Machine-learning estimates, not calculations

At the estimated r2SCAN+rVV10 level, HgIn(10-14) grown on MoP2(111) shows a work of separation of 1.51 J m⁻².
According to estimated r2SCAN+rVV10, Hf2S(0001) grown on AlNbO4(110) (remark: this method failed a lab check: work of separation) has a work of separation of 2.56 J m⁻².